Task: estimate the ML-r2SCAN meta-GGA result for a Lu₃Si/a-ZrO₂ stack (remark: a learned potential made the glass).
Answer: work of separation with slabs frozen at the interface geometry 4.5 J/m^2

Task: estimate the ML-r2SCAN meta-GGA result for a crystalline V₃HfN₄/a-ZrO₂ stack (remark: a learned potential made the glass).
Answer: work of separation with slabs frozen at the interface geometry 2.2 J/m^2

Task: estimate the ML-r2SCAN meta-GGA result for a Zr₃Cu/a-HfSiO₄ stack (remark: a learned potential made the glass).
Answer: work of separation with slabs frozen at the interface geometry 2.6 J/m^2

Q: What does ML-r2SCAN meta-GGA give for crystalline NbZrN2 on amorphous ZrO2 with 2 O/nm² between them (remark: a learned potential made the glass)?
A: The work of separation with slabs frozen at the interface geometry is 4.3 J/m^2.

Q: What does ML-r2SCAN meta-GGA give for a Pt₃Ti/a-HfSiO₄ stack (remark: a learned potential made the glass)?
A: The work of separation with slabs frozen at the interface geometry is 1.2 J/m^2.

Q: What does ML-r2SCAN meta-GGA give for BiNi on amorphous SiO2 (remark: a learned potential made the glass)?
A: The work of separation with slabs frozen at the interface geometry is 0.0 J/m^2.

Q: What does ML-r2SCAN meta-GGA give for a MgSr/a-HfO₂ stack (remark: a learned potential made the glass)?
A: The work of separation with slabs frozen at the interface geometry is 2.3 J/m^2.

Q: What does ML-r2SCAN meta-GGA give for a largely disordered Sr₃Au/a-ZrO₂ stack (remark: a learned potential made the glass)?
A: The work of separation with slabs frozen at the interface geometry is 3.1 J/m^2.